Estimated by a model fitted to DFT

Li2S (111) on BaZrN2 (001) by ML-predicted r²SCAN+rVV10 -> work of separation W_sep 0.71 J/m^2